At the ML model of a dielectric-dependent hybrid + SOC level, the β-Al0.25In0.5Ga1.25O3/β-In0.25Al0.75GaO3 interface, strained to β-Ga2O3 (−201) (remark: this method failed a lab check) shows a VBO (β-Al0.25In0.5Ga1.25O3 relative to β-Al0.75In0.25GaO3) of 0.33 eV.
At the ML model of a dielectric-dependent hybrid + SOC level, the NaNbO3/BiSc0.75Al0.25O3 interface, strained to La0.5Y0.5ScO3 (001) (remark: this method failed a lab check) shows a VBO (NaNbO3 relative to BiAl0.25Sc0.75O3) of -0.62 eV.
According to an ML model of a dielectric-dependent hybrid + SOC, the PbHfO3/KNbO3 interface, strained to BiInO3 (001) (remark: this method failed a lab check) has a VBO (PbHfO3 relative to KNbO3) of 0.51 eV.
According to an ML model of a dielectric-dependent hybrid + SOC, the AgNbO3/LaLu0.25Sc0.75O3 interface, strained to NdScO3 (001) (remark: this method failed a lab check) has a VBO (AgNbO3 relative to LaSc0.75Lu0.25O3) of 0.55 eV.
At the ML model of a dielectric-dependent hybrid + SOC level, the CaTi0.75Sn0.25O3/KNb0.5Ta0.5O3 interface, strained to BaTiO3 (001) (remark: this method failed a lab check) shows a VBO (CaSn0.25Ti0.75O3 relative to KTa0.5Nb0.5O3) of -0.14 eV.
According to an ML model of a dielectric-dependent hybrid + SOC, BaZrO3/K0.5Na0.5SbO3 on SrTiO3(001) (remark: this method failed a lab check) has a VBO (BaZrO3 relative to K0.5Na0.5SbO3) of 0.41 eV.
According to an ML model of a dielectric-dependent hybrid + SOC, the SrGe0.25Sn0.75O3/Na0.5K0.5NbO3 interface, strained to SrZr0.5Sn0.5O3 (001) (remark: this method failed a lab check) has a VBO (SrSn0.75Ge0.25O3 relative to K0.5Na0.5NbO3) of -0.58 eV.
According to an ML model of a dielectric-dependent hybrid + SOC, the Ca0.5Pb0.5Zr0.5Sn0.5O3/Pb0.5Ba0.5SnO3 interface, strained to LaScO3 (001) (remark: this method failed a lab check) has a VBO (Ca0.5Pb0.5Zr0.5Sn0.5O3 relative to Ba0.5Pb0.5SnO3) of 0.85 eV.
According to an ML model of a dielectric-dependent hybrid + SOC, the SrZrO3/Ba0.5Sr0.5Zr0.75Hf0.25O3 interface, strained to SrSnO3 (001) (remark: this method failed a lab check) has a VBO (SrZrO3 relative to Ba0.5Sr0.5Zr0.75Hf0.25O3) of -0.01 eV.
According to an ML model of a dielectric-dependent hybrid + SOC, the Ca0.5Ba0.5ZrO3/YIn0.75Al0.25O3 interface, strained to CaZr0.5Ge0.5O3 (001) (remark: this method failed a lab check) has a VBO (Ba0.5Ca0.5ZrO3 relative to YAl0.25In0.75O3) of -0.57 eV.
At the ML model of a dielectric-dependent hybrid + SOC level, β-Al0.25Ga1.75O3/β-Ga2O3 on β-In0.25Ga1.75O3(010) (remark: this method failed a lab check) shows a VBO (β-Al0.25Ga1.75O3 relative to β-Ga2O3) of 0.03 eV.
At the ML model of a dielectric-dependent hybrid + SOC level, the LaScO3/SrSn0.75Hf0.25O3 interface, strained to Ba0.5Pb0.5Hf0.25Ti0.75O3 (001) (remark: this method failed a lab check) shows a VBO (LaScO3 relative to SrHf0.25Sn0.75O3) of 0.70 eV.